crystalline OsRh gate electrode on a-Al2O3
functional: ML-r²SCAN
remark: a learned potential made the glass
unrelaxed interfacial separation energy per unit area: 1.3 J/m2

CdPb gate electrode on a-HfSiO4
functional: ML-r²SCAN
remark: a learned potential made the glass
unrelaxed interfacial separation energy per unit area: 0.2 J/m2

Ir3V gate electrode on a-Al2O3
functional: ML-r²SCAN
remark: a learned potential made the glass
unrelaxed interfacial separation energy per unit area: 1.8 J/m2

largely disordered BeTi gate electrode on a-HfO2
functional: ML-r²SCAN
remark: a learned potential made the glass
unrelaxed interfacial separation energy per unit area: 4.1 J/m2

largely disordered PbRu gate electrode on a-HfSiO4, with 7 interfacial O atoms per nm²
functional: ML-r²SCAN
remark: a learned potential made the glass
unrelaxed interfacial separation energy per unit area: 1.5 J/m2

BaSb gate electrode on a-Al2O3, with 7 interfacial O atoms per nm²
functional: ML-r²SCAN
remark: a learned potential made the glass
unrelaxed interfacial separation energy per unit area: 2.3 J/m2

InPt gate electrode on a-Al2O3
functional: ML-r²SCAN
remark: a learned potential made the glass
unrelaxed interfacial separation energy per unit area: 0.8 J/m2

crystalline Ir3Ni gate electrode on a-HfO2
functional: ML-r²SCAN
remark: a learned potential made the glass
unrelaxed interfacial separation energy per unit area: 1.4 J/m2

Zr3W gate electrode on a-Al2O3, with 7 interfacial O atoms per nm²
functional: ML-r²SCAN
remark: a learned potential made the glass
unrelaxed interfacial separation energy per unit area: 2.5 J/m2

largely disordered CuCd gate electrode on a-ZrO2, with 7 interfacial O atoms per nm²
functional: ML-r²SCAN
remark: a learned potential made the glass
unrelaxed interfacial separation energy per unit area: 3.3 J/m2

crystalline HfNbN2 on amorphous HfSiO4
functional: ML-r²SCAN
remark: a learned potential made the glass
unrelaxed interfacial separation energy per unit area: 0.7 J/m2

V3Ni gate electrode on a-HfO2, with 4.5 interfacial O atoms per nm²
functional: ML-r²SCAN
remark: a learned potential made the glass
unrelaxed interfacial separation energy per unit area: 3.4 J/m2

TcZr gate electrode on a-HfO2
functional: ML-r²SCAN
remark: a learned potential made the glass
unrelaxed interfacial separation energy per unit area: 3.3 J/m2

crystalline IrPd gate electrode on a-Al2O3
functional: ML-r²SCAN
remark: a learned potential made the glass
unrelaxed interfacial separation energy per unit area: 1.1 J/m2

CrTa gate electrode on a-HfO2
functional: ML-r²SCAN
remark: a learned potential made the glass
unrelaxed interfacial separation energy per unit area: 3.3 J/m2

crystalline NbTaC2 on amorphous ZrO2 with 2 O/nm² between them
functional: ML-r²SCAN
remark: a learned potential made the glass
unrelaxed interfacial separation energy per unit area: 3.7 J/m2

largely disordered MgRu gate electrode on a-Al2O3, with 2 interfacial O atoms per nm²
functional: ML-r²SCAN
remark: a learned potential made the glass
unrelaxed interfacial separation energy per unit area: 3.6 J/m2

CrHf gate electrode on a-HfO2
functional: ML-r²SCAN
remark: a learned potential made the glass
unrelaxed interfacial separation energy per unit area: 3.7 J/m2

LuPt gate electrode on a-Al2O3, with 2 interfacial O atoms per nm²
functional: ML-r²SCAN
remark: a learned potential made the glass
unrelaxed interfacial separation energy per unit area: 3.1 J/m2

Nb3Sn gate electrode on a-ZrO2
functional: ML-r²SCAN
remark: a learned potential made the glass
unrelaxed interfacial separation energy per unit area: 1.6 J/m2

crystalline Ta3Ru gate electrode on a-HfO2, with 7 interfacial O atoms per nm²
functional: ML-r²SCAN
remark: a learned potential made the glass
unrelaxed interfacial separation energy per unit area: 3.0 J/m2

crystalline Ta3Ni on amorphous SiO2
functional: ML-r²SCAN
remark: a learned potential made the glass
unrelaxed interfacial separation energy per unit area: 2.5 J/m2

crystalline CdW gate electrode on a-HfSiO4, with 2 interfacial O atoms per nm²
functional: ML-r²SCAN
remark: a learned potential made the glass
unrelaxed interfacial separation energy per unit area: 1.4 J/m2

Pt3Mo gate electrode on a-Al2O3, with 2 interfacial O atoms per nm²
functional: ML-r²SCAN
remark: a learned potential made the glass
unrelaxed interfacial separation energy per unit area: 2.0 J/m2

Sn3Y gate electrode on a-Al2O3
functional: ML-r²SCAN
remark: a learned potential made the glass
unrelaxed interfacial separation energy per unit area: 1.0 J/m2

WMo gate electrode on a-HfO2
functional: ML-r²SCAN
remark: a learned potential made the glass
unrelaxed interfacial separation energy per unit area: 2.8 J/m2

HfLu on amorphous HfO2
functional: ML-r²SCAN
remark: a learned potential made the glass
unrelaxed interfacial separation energy per unit area: 3.9 J/m2

Fe3Mg gate electrode on a-Al2O3, with 7 interfacial O atoms per nm²
functional: ML-r²SCAN
remark: a learned potential made the glass
unrelaxed interfacial separation energy per unit area: 2.6 J/m2

crystalline Hf3WC4 on amorphous HfO2
functional: ML-r²SCAN
remark: a learned potential made the glass
unrelaxed interfacial separation energy per unit area: 2.1 J/m2

Sr3Sb gate electrode on a-Al2O3
functional: ML-r²SCAN
remark: a learned potential made the glass
unrelaxed interfacial separation energy per unit area: 2.4 J/m2

crystalline WYN2 gate electrode on a-HfO2, with 4.5 interfacial O atoms per nm²
functional: ML-r²SCAN
remark: a learned potential made the glass
unrelaxed interfacial separation energy per unit area: 4.1 J/m2

Ag3Al on amorphous Al2O3
functional: ML-r²SCAN
remark: a learned potential made the glass
unrelaxed interfacial separation energy per unit area: 0.9 J/m2